# Output of a DFT surrogate for materials that may not exist

compound  method  remark  ideal work of separation with unrelaxed surfaces [J/m2]
a-HfO<sub>2</sub> covered by crystalline SbPd  ML-r²SCAN  a learned potential made the glass  0.26
a-SiO<sub>2</sub> covered by BaLa  ML-r²SCAN  a learned potential made the glass  2.84
a-HfSiO<sub>4</sub> covered by largely disordered Al<sub>3</sub>Pt  ML-r²SCAN  a learned potential made the glass  1.60
a-HfO<sub>2</sub> covered by crystalline Ti<sub>3</sub>VN<sub>4</sub>  ML-r²SCAN  a learned potential made the glass  1.71
a-SiO<sub>2</sub> covered by crystalline Sc  ML-r²SCAN  a learned potential made the glass  4.13
a-ZrO<sub>2</sub> covered by HfRu  ML-r²SCAN  a learned potential made the glass  3.68
a-HfSiO<sub>4</sub> covered by Tc<sub>3</sub>Ag  ML-r²SCAN  a learned potential made the glass  0.73
crystalline CoVN2 on amorphous HfO2 with 7 O/nm² between them  ML-r²SCAN  a learned potential made the glass  3.45
CuTa on amorphous ZrO2  ML-r²SCAN  a learned potential made the glass  2.15
a-Al<sub>2</sub>O<sub>3</sub> covered by crystalline Cu<sub>3</sub>TaN<sub>4</sub>  ML-r²SCAN  a learned potential made the glass  1.61
a-HfSiO<sub>4</sub> covered by crystalline MoScN<sub>2</sub>, with 2 O/nm² at the interface  ML-r²SCAN  a learned potential made the glass  2.49
a-Al<sub>2</sub>O<sub>3</sub> covered by crystalline WIrC<sub>2</sub>, with 4.5 O/nm² at the interface  ML-r²SCAN  a learned potential made the glass  2.19
Fe3Be on amorphous Al2O3  ML-r²SCAN  a learned potential made the glass  2.28
BaHf on amorphous ZrO2  ML-r²SCAN  a learned potential made the glass  2.84
a-Al<sub>2</sub>O<sub>3</sub> covered by Ni<sub>3</sub>Zr, with 7 O/nm² at the interface  ML-r²SCAN  a learned potential made the glass  2.86
a-SiO<sub>2</sub> covered by crystalline W<sub>3</sub>AlN<sub>4</sub>  ML-r²SCAN  a learned potential made the glass  1.06